Machine-learning estimates, not calculations

At the surrogate r2SCAN+rVV10 level, TaP(001) on top of Ni2In3(01-11) shows a W_sep of 3.45 J/m2.

According to surrogate r2SCAN+rVV10, Ti(10-11) on top of Mo3Ga(111) has a W_sep of 5 J/m2.

At the surrogate r2SCAN+rVV10 level, Pd3Sn(100) on top of PtF4(010) (remark: this method failed a lab check: work of separation) shows a W_sep of 1.6 J/m2.

According to surrogate r2SCAN+rVV10, MnPt(001) on top of BaSnO3(110) (remark: this method failed a lab check: work of separation) has a W_sep of 2.29 J/m2.